Surrogate-model predictions for known or invented materials (not simulated directly)

We ran ML-r²SCAN on the (011) face of Ba$_3$TeSe$_2$ [P2$_1$2$_1$2$_1$, orthorhombic] and found that its E$_{vac}$ − E$_{VBM}$ is 4.3 eV.

When the (111) face of BrO$_2$ [P$\bar{1}$, triclinic] is calculated with ML-r²SCAN+rVV10, the E$_{vac}$ − E$_{VBM}$ is 7.1 eV.

We ran ML-r²SCAN on the (0001) face of rosiaite-type PbSb$_2$O$_6$ and found that its E$_{vac}$ − E$_{VBM}$ is 5.9 eV.

We ran ML-r²SCAN+rVV10 on the (10$\bar{1}$) face of Hf$_7$Ta$_{14}$GeSO$_{53}$ [P2$_1$/m, monoclinic] and found that its E$_{vac}$ − E$_{VBM}$ is 6.4 eV.

When the (111) surface of Ca2Si [Fm-3m] is calculated with ML-r²SCAN, the E$_{vac}$ − E$_{VBM}$ is 2.8 eV.

We ran ML-r²SCAN on the (10$\bar{1}$1) face of potassium lithium tin fluoride KLiSnF$_6$ [P$\bar{3}$1c, trigonal] and found that its E$_{vac}$ − E$_{VBM}$ is 8.9 eV.

When the (101) face of Rb$_4$AgVWO$_4$Br$_8$ [P2$_1$/m, monoclinic] is calculated with ML-r²SCAN+rVV10, the E$_{vac}$ − E$_{VBM}$ is 5.8 eV.

We ran ML-r²SCAN on the (001) face of potassium zinc arsenide KZnAs [P4/nmm, tetragonal] and found that its E$_{vac}$ − E$_{VBM}$ is 1.5 eV.

We ran ML-r²SCAN on the (101) face of K$_3$Pa(O$_2$)$_4$ [I$\bar{4}$2m, tetragonal] and found that its E$_{vac}$ − E$_{VBM}$ is 3.9 eV.

When the (111) face of Sc$_2$GeO$_5$ [Amm2, orthorhombic] is calculated with ML-r²SCAN, the E$_{vac}$ − E$_{VBM}$ is 6.8 eV.

We ran ML-r²SCAN on the (112) face of ordered CdTe$_{0.2}$Se$_{0.8}$ [Fmmm, orthorhombic] and found that its E$_{vac}$ − E$_{VBM}$ is 5.5 eV.

When the (201) face of tin indium sulfide Sn$_2$In$_2$S$_5$ [C2/m, monoclinic] is calculated with ML-r²SCAN, the E$_{vac}$ − E$_{VBM}$ is 5.3 eV.